Output of a DFT surrogate for real and hypothetical materials

monolayer ZrSe3 on Ni(100) by ML-r2SCAN+rVV10 with HSE06 band edges (remark: this method failed a lab check) => electron barrier 0.2 eV
PbO (001)–Ir (111) interface by ML-r2SCAN+rVV10 with HSE06 band edges => electron barrier 0.8 eV
P6/mmm CoSn (0001) on P63/mmc LiO (0001) by ML-r2SCAN+rVV10 with HSE06 band edges (remark: this method failed a lab check) => electron barrier 3.4 eV
amorphous Ta37Co32Mo20Zr11 oxide by ML-r2SCAN+rVV10 (remark: a learned potential made the glass) => Young's modulus 79 GPa
ordered Mo0.875W0.125 (01-11) in R-3m by ML-DFT (r2SCAN) => surface energy 3.3 J/m2
NbZn3/O-terminated diamond (111) by ML-r2SCAN with HSE06 band edges (remark: this method failed a lab check) => electron barrier 3.8 eV
Ni4O(PO4)2 (111) in P21/c by an ML model of the study of adsorption in HSE06+D4 (starting from r2SCAN's structures) => adsorption energy of Cl by HSE06+D4 -0.1 eV
glassy Ti0.78Si0.12W0.1Ox by ML-DFT (r2SCAN) (remark: a learned potential made the glass) => static dielectric constant 22